Surrogate-model predictions

When a complex of one P atom in place of a host N atom and one Si atom in place of a host N atom at nearest-neighbour separation in wurtzite GaN in P63mc is calculated with ML-HSE06 (remark: shallow levels aren't counted), the transition level above valence band (+1/0) is 1.56 eV.
We ran ML-predicted HSE06 on the nearest-neighbour pair of the Be-on-C substitution and one W atom in place of a host C atom in 4H-SiC (remark: shallow levels aren't counted) and found that its E(+2/+1) − E_VBM is 0.28 eV.
When the nearest-neighbour configuration of Te on the O sublattice and Ti on the Ge sublattice in rutile GeO2 is calculated with estimated HSE06 (remark: shallow levels aren't counted), the thermodynamic +5/+4 level above the valence band is 0.11 eV.
When Be on W's site next to a vacancy of W in 2H-WS2 in P63/mmc is calculated with ML-predicted HSE06 (remark: shallow levels aren't counted), the -2/-3 charge-state transition energy above the VBM is 1.24 eV.
When the N_i defect and one N atom in place of a host Al atom on neighbouring sites in wurtzite AlN is calculated with ML-estimated HSE06 (remark: shallow levels aren't counted), the ε(-1/-2) above the valence band maximum is 4.22 eV.
When the first-neighbour pair formed by an extra Be atom between lattice sites and the Si_O substitutional defect in polar orthorhombic HfO2 in Pca21 is calculated with ML-predicted HSE06 (remark: shallow levels aren't counted), the ε(+4/+2) above the valence band maximum is 2.47 eV.
When interstitial H next to interstitial vanadium (V, which isn't a vacancy) in alpha-Al2O3 in R-3c is calculated with ML-predicted HSE06 (remark: shallow levels aren't counted), the transition level above valence band (+2/+1) is 4.43 eV.
When Ge on Si's site next to Na on Si's site in alpha-quartz SiO2 is calculated with surrogate HSE06 (remark: shallow levels aren't counted), the ε(0/-1) referenced to the valence band edge is 2.02 eV.
We ran surrogate HSE06 on the Si-on-O substitution as a nearest neighbour of a vacancy on the Zr sublattice in monoclinic ZrO2 (remark: shallow levels aren't counted) and found that its energy of the -2/-4 transition above the valence band top is 4.14 eV.